Learned estimates of DFT results (not first-principles results)

an ML model of a learned potential predicts that glassy Te0.63Se0.21As0.16 has a mass density of 5.4 g/cc.